Machine-learning estimates, not calculations

- TmMg(100) on a Pt₂Si₃(10-10) substrate: estimated r²SCAN+rVV10 work of separation W_sep 3.3 J/m²
- Mo₃B₂(201) on an YZn(110) substrate: estimated r²SCAN+rVV10 work of separation W_sep 3.62 J/m²
- WC(10-10) on a SrNbO₃(101) substrate: estimated r²SCAN+rVV10 work of separation W_sep 3.26 J/m²
- Y(0001) bonded to SrHfO₃(001): estimated r²SCAN+rVV10 (remark: this method failed a lab check: a work of adhesion's change between two substrates) work of separation W_sep 1.78 J/m²
- Ca(111) bonded to GaN(11−20): estimated r²SCAN+rVV10 (remark: this method failed its lab check) work of separation W_sep 2.14 J/m²
- Pd₅B₂(100) on a Ta₅B₆(010) substrate: estimated r²SCAN+rVV10 work of separation W_sep 4.19 J/m²
- P63/mmc Mg(0001) on Fd-3m Bi2Ir2O7(111): estimated r²SCAN+rVV10 work of separation W_sep 3.17 J/m²
- Pd(100) on a WB(001) substrate: estimated r²SCAN+rVV10 work of separation W_sep 4.27 J/m²
- Dy(0001) on an Y₆WO₁₂(10-11) substrate: estimated r²SCAN+rVV10 (remark: this method failed a lab check: work of separation) work of separation W_sep 2.61 J/m²
- I4/mmm Tb2O2Te(103) on I4/mmm Bi2O2Te(103): estimated r²SCAN+rVV10 work of separation W_sep 1.29 J/m²
- monoclinic MoO₂(10-1) on an In(101) substrate: estimated r²SCAN+rVV10 work of separation W_sep 0.84 J/m²
- MoC(10-10) on a SnO₂(110) substrate: estimated r²SCAN+rVV10 (remark: this method failed a lab check: work of separation) work of separation W_sep 1.59 J/m²